intermetallic AgPd6 in C2/m, V_Ag^0 defect, Ag-rich by ML-DFT (r2SCAN) => defect formation energy 1.41 eV